Estimates for ideal, clean interfaces

According to estimated r²SCAN+rVV10, MoP (10-10) deposited on NbTe4 (111) has a work of separation of 0.9 J/m².
At the estimated r²SCAN+rVV10 level, LuIr2 (100) deposited on Nb5N6 (10-10) shows a work of separation of 4.3 J/m².
At the estimated r²SCAN+rVV10 level, I4/mmm In(001) on Fd-3m MgCu2(100) shows a work of separation of 2.1 J/m².
According to estimated r²SCAN+rVV10, SrHg (100) deposited on Y3Ge5 (011) has a work of separation of 2 J/m².
At the estimated r²SCAN+rVV10 level, P4/mmm TiAl(101) on P63/mmc Co(10-10) shows a work of separation of 4.6 J/m².
At the estimated r²SCAN+rVV10 level, VTc (110) deposited on Na3OCl (110) (remark: this method failed a lab check: work of separation) shows a work of separation of 0.5 J/m².
According to estimated r²SCAN+rVV10, Pm-3m HoHg(110) on Cmcm InPO4(010) (remark: this method failed a lab check: work of separation) has a work of separation of 2.7 J/m².
At the estimated r²SCAN+rVV10 level, ZrGe2 (001) deposited on HoHg (100) shows a work of separation of 2.6 J/m².
According to estimated r²SCAN+rVV10, WB (112) deposited on Ba2PdF6 (100) (remark: this method failed a lab check: work of separation) has a work of separation of 1.6 J/m².
According to estimated r²SCAN+rVV10, Hf2Te (001) deposited on HfGe2 (010) has a work of separation of 1.8 J/m².
According to estimated r²SCAN+rVV10, AlN (11-20) deposited on K3AuO (100) has a work of separation of 0.8 J/m².
At the estimated r²SCAN+rVV10 level, R-3m NaLuS2(10-14) on I-42m Cu2CdSnS4(001) shows a work of separation of 0.8 J/m².